Approximate values: calculated results with some random noise added.

The energy of the highest saddle point for an impurity jump for the arsenic–vacancy pair moving on the nitrogen sublattice in zinc-blende boron nitride (charge state +1), according to approximate hybrid DFT (HSE06), is 4.72 eV.
When Te migration by the vacancy mechanism in SiC (P63mc, 4H, on Si's site, paired with a vacancy of Si, charge -2) is treated with approximate hybrid DFT (HSE06), the energy of the highest saddle point for an impurity jump is 2.81 eV.
Property: energy of the highest saddle point for an impurity jump; system: the cobalt–vacancy pair moving on the nickel sublattice in fluorite-type nickel disilicide (remark: The final single points moved r2SCAN's barrier by +0.30 eV, so it depends on the k-points, or on which electronic state a run finds; In r2SCAN the search met a form with two or more host atoms on other elements' sites, 2.0 eV under the path's top; The r2SCAN search in 96 sites also met a path whose top is at only about 3.0 eV); approximate DFT (r2SCAN) value: about 4.0 eV.
Approximate DFT (r2SCAN) energy of the highest saddle point for an impurity jump for the oxygen–vacancy pair moving on the silicon sublattice in diamond-cubic silicon (charge state 0, unpaired electrons: 2) (remark: If the spin changes on the way, to 0 unpaired electrons, the barrier in r2SCAN could be as low as 1.97 eV; If the spin changes on the way, to 0 unpaired electrons, the barrier in HSE06 could be as low as 2.16 eV; In r2SCAN, in the smaller cell, this record's own spin lies at only 1.89 eV at the highest saddle of the path with 0 unpaired electrons): about 1.80 eV.
Question: For the magnesium–vacancy pair moving on the indium sublattice in bixbyite indium sesquioxide (charge state -4) (remark: The guest and the vacancy have formal charges of one sign, so they may repel, and be kept together only by the definition), what is the energy of the highest saddle point for an impurity jump in approximate DFT (r2SCAN)? Answer: 1.5 eV.
Question: For the beryllium–vacancy pair moving on the magnesium sublattice in rock-salt magnesia (charge state -2), what is the energy of the highest saddle point for an impurity jump in approximate DFT (r2SCAN)? Answer: 0.1 eV.
The approximate DFT (r2SCAN) data give the energy of the highest saddle point for an impurity jump for In migration by the vacancy mechanism in Ag (Fm-3m, fcc, on Ag's site, paired with a vacancy of Ag) as 0.57 eV.
If you need the energy of the highest saddle point for an impurity jump for the phosphorus–vacancy pair moving on the tellurium sublattice in zinc-blende ZnTe (charge state +1), approximate DFT (r2SCAN) gives 2.52 eV.
Our approximate DFT (r2SCAN) estimate of the energy of the highest saddle point for an impurity jump for the nitrogen–vacancy pair moving on the selenium sublattice in zinc-blende ZnSe (charge state -1) is about 2.6 eV.
We consider the calcium–vacancy pair moving on the gallium sublattice in β-gallia (charge state -4) (remark: The guest and the vacancy have formal charges of one sign, so they may repel, and be kept together only by the definition; In r2SCAN a form with the empty site further from the guest, or the host further rearranged, lies up to 0.5 eV below the lowest compact form; The r2SCAN search in 90 sites also met a path whose top is at only about 1.8 eV), for which the approximate hybrid DFT (HSE06) energy of the highest saddle point for an impurity jump is about 1.93 eV.
According to approximate hybrid DFT (HSE06), the energy of the highest saddle point for an impurity jump for the selenium–vacancy pair moving on the arsenic sublattice in zinc-blende gallium(III) arsenide (charge state -2) equals about 3.38 eV.
With approximate hybrid DFT (HSE06), the energy of the highest saddle point for an impurity jump for the aluminum–vacancy pair moving on the silicon sublattice in 4H-silicon carbide (charge state -1, unpaired electrons: 2) is 4.43 eV.
With exchange and correlation described by approximate DFT (r2SCAN), the energy of the highest saddle point for an impurity jump for Sn migration by the vacancy mechanism in ZnO (P63mc, wurtzite, on Zn's site, paired with a vacancy of Zn, charge 0) is 1.41 eV.
At the approximate DFT (r2SCAN) level, the energy of the highest saddle point for an impurity jump for the lithium–vacancy pair moving on the zinc sublattice in zinc-blende ZnTe (charge state -3) (remark: The guest and the vacancy have formal charges of one sign, so they may repel, and be kept together only by the definition) is 0.2 eV.
The approximate DFT (r2SCAN) functional places the energy of the highest saddle point for an impurity jump for the aluminum–vacancy pair moving on the nickel sublattice in orthorhombic nickel monosilicide at about 1.37 eV.
